CuAl2La5 [I4/mcm, no. 140] by ML-r2SCAN -> maximum spin moment within an atomic sphere 0.11 Bohr magnetons
MoV3Ta2 [Cmmm, no. 65] by ML-r2SCAN -> product of resistivity and electron mean free path along the most favourable axis 6.58 ×10⁻¹⁶ Ω m²